Surrogate-model predictions

According to ML-r2SCAN+rVV10, tantalum disulfide (0001)/Ta<sub>4</sub>N<sub>5</sub>(100) has a work of separation per unit area of 1.56 J/m².
At the ML-r2SCAN+rVV10 level, titanium nitride (100)/TaRuSb(100) (remark: this method failed a lab check: work of separation) shows a work of separation per unit area of 2.08 J/m².
According to ML-r2SCAN+rVV10, tin tungstate (010)/strontium cyanamide (01-12) has a work of separation per unit area of 0.28 J/m².
According to ML-r2SCAN+rVV10, fcc cobalt(110)/platinum(110) has a work of separation per unit area of 4.41 J/m².
According to ML-r2SCAN+rVV10, iron(110)/chromium monoboride (010) has a work of separation per unit area of 5.85 J/m².
At the ML-r2SCAN+rVV10 level, Im-3m W(110) on P21/c LaTaO4(100) (remark: this method failed a lab check: work of separation) shows a work of separation per unit area of 1.35 J/m².
According to ML-r2SCAN+rVV10, Fm-3m Pb(100) on P63/mmc AlTi4N3(0001) has a work of separation per unit area of 2.57 J/m².
At the ML-r2SCAN+rVV10 level, TmIn<sub>3</sub>(111)/TiW(111) [bcc (111)] shows a work of separation per unit area of 3.03 J/m².
According to ML-r2SCAN+rVV10, Pnma Ni2Ge(001) on Pm-3m HoTl(100) has a work of separation per unit area of 3.89 J/m².
According to ML-r2SCAN+rVV10, CuPN<sub>2</sub>(101)/barium orthoplumbate (001) has a work of separation per unit area of 1.75 J/m².
At the ML-r2SCAN+rVV10 level, I4/mmm HfH2(101) on R-3m BaSiF6(11-20) (remark: this method failed a lab check: work of separation) shows a work of separation per unit area of 0.45 J/m².
According to ML-r2SCAN+rVV10, HfRu(110)/radium(110) has a work of separation per unit area of 1.83 J/m².